| Crystal | Symmetry | System | Theory | Remark | Result |
|---|---|---|---|---|---|
| interface of LaAlO₃ with KTaO₃ on a (001) K₀.₅Ag₀.₅Ta₀.₂₅Sb₀.₇₅O₃ substrate | - | - | an ML model of a dielectric-dependent hybrid with spin–orbit coupling | this method failed a lab check | E_v(LaAlO₃) - E_v(KTaO₃) 0.24 eV |
| La8Co3Ni2 | C2/m | Co and Ni on each other's sites, charge: 0 | ML-r2SCAN | - | total energy change on exchanging the positions of two nearby atoms -0.07 eV |
| amorphous Ge22Se54S24 | - | - | ML-r2SCAN | a learned potential made the glass | DC dielectric constant 6.78 |
| HfSn₃O₉ | Cc, #9 | - | ML-r2SCAN+U and HSE06 | - | static k value 13.3 |
| InAs0.8125P0.1875/In0.9375Ga0.0625As0.6875P0.3125 on InAs(001) | - | - | ML-HSE06 with spin–orbit coupling | this method failed a lab check | E_c(In₀.₉₃₇₅Ga₀.₀₆₂₅As₀.₆₈₇₅P₀.₃₁₂₅) - E_c(InAs₀.₈₁₂₅P₀.₁₈₇₅) 0.05 eV |
| CaTiO₃ (001)/TiS₂ (0001) interface | - | - | ML-r2SCAN+rVV10 with HSE06 band edges | - | E_v(CaTiO₃) - E_v(TiS₂) -1.27 eV |
| amorphous Se67La33 oxynitride with 6% N | - | - | ML-r2SCAN | a learned potential made the glass | E_form -2.11 eV atom⁻¹ |
| Tl₇Cd₃RhBr₃Cl₁₅ | C2/c, #15 | - | ML-r2SCAN | - | modulus of rigidity 8.7 GPa |
| amorphous Co₆₀N₄₀ | - | - | ML-r2SCAN | a learned potential made the glass | density 6.74 g/cc |
| Ti | P6₃/mmc, #194 | Nb as a dilute alloying solute | ML-r2SCAN | - | heat of solution ΔH_sol from the pure element 0.39 eV |
| YScTe₂SeS | P1, #1 | - | ML-r2SCAN | - | formation enthalpy -1.57 eV atom⁻¹ |
| Pm-3m VRh3(100) on Pnma BaCu2Se2(001) | - | - | ML-r2SCAN+rVV10 with HSE06 band edges | this method failed a lab check | n-type Schottky barrier height 1.03 eV |
| Ni₄Be₃Ge | P4/mmm, #123 | (102)-oriented surface | ML-r2SCAN | - | work function Φ 4.84 eV |
| Cs₂NaCaInS₄ | P1̄, #2 | (101̄)-oriented surface | ML-r2SCAN+rVV10 | - | ionization potential 3.99 eV |
| amorphous HfO₂-Ga₂O₃-TiO₂ (molar ratio 64.9:29.9:5.2) | - | - | ML-r2SCAN+rVV10 | a learned potential made the glass | Young's modulus 130 GPa |
| amorphous SnO₂-Ga₂O₃-GeO₂-In₂O₃ (molar ratio 67.1:10:15.3:7.6) | - | - | ML-r2SCAN+rVV10 | a learned potential made the glass | Young's modulus 119 GPa |
| a-Zr₀.₇Y₀.₃O₁.₈₅/GaN | - | - | ML-r2SCAN with hybrid band edges | a learned potential made the glass; this method failed a lab check | conduction-edge offset (barrier for electrons) 1.40 eV |
| CoLa on amorphous ZrO2 | - | - | ML-r2SCAN | a learned potential made the glass; this method failed a lab check | effective work function 3.55 eV |
| Sr₃CaSn₂S₈ | P6₃/mcm, #193 | - | ML-r2SCAN+rVV10 | without LO-TO splitting | highest phonon wavenumber at q = 0 (without LO–TO splitting) 382 1/cm |
| amorphous SnO₂-Ga₂O₃-Al₂O₃-SiO₂ (molar ratio 51.9:15.6:14.3:18.2) | - | - | ML-r2SCAN+rVV10 | a learned potential made the glass | density 5.06 g/cc |
| Ca₄TiPb₃Si₄O₂₀ | P1̄, #2 | - | ML-PBE0 | without LO-TO splitting | highest phonon wavenumber at q = 0 (without LO–TO splitting) 1003 1/cm |
| Zr4Ga3Ge | Imm2 | (010) surface | ML-r2SCAN+rVV10 | - | surface energy per unit area 1.87 J m-2 |
| ZnRh₂O₆ | P3̄1m, #162 | (0001)-oriented surface | ML-r2SCAN | - | surface energy per unit area 0.58 J m-2 |
| K₂CuP | Cmcm, #63 | interstitial Cu (Cuᵢ) diffusion, ion charge: 1, path: the easiest | ML-HSE06 on a learned potential's paths | - | migration energy 0.39 eV |
| Cs₄Pb₈Sn | I4mm, #107 | - | ML-r2SCAN+rVV10 | - | bulk modulus 12.8 GPa |
| GaCo₂IrPt₁₈Rh₂ | P4/mmm, #123 | - | ML-r2SCAN | - | estimated bandgap 0.00 eV |
| Ca₃Y₂Sb₄ | P2₁, #4 | - | ML-r2SCAN | - | formation enthalpy -1.28 eV atom⁻¹ |
| Cu₂SiSeS₂ | Imm2, #44 | H interstitial defect (Hᵢ), Δμ at the growth limit of lowest defect ΔH_f | ML-r2SCAN with HSE06 band edges | further charges may be stable | E_form (E_F at midgap) 1.74 eV |
| Pd(001) on Mo2N(100) (anti-anatase structure) | - | - | ML-r2SCAN+rVV10 | this method failed a lab check | work of separation W_sep 3.79 J m-2 |
| LiMo2O5(AsO4) | C2/c | - | ML-HSE06 | - | estimated bandgap 3.91 eV |
| interface of Ga₀.₀₆₂₅In₀.₉₃₇₅P with Cd₀.₃₇₅Hg₀.₆₂₅S on a (110) InP substrate | - | - | ML-HSE06 with spin–orbit coupling | this method failed a lab check | E_v(In₀.₉₃₇₅Ga₀.₀₆₂₅P) - E_v(Hg₀.₆₂₅Cd₀.₃₇₅S) 0.33 eV |
| amorphous Fe₆₅La₁₈P₁₂Y₅ | - | - | ML-r2SCAN | a learned potential made the glass | E_form -0.14 eV atom⁻¹ |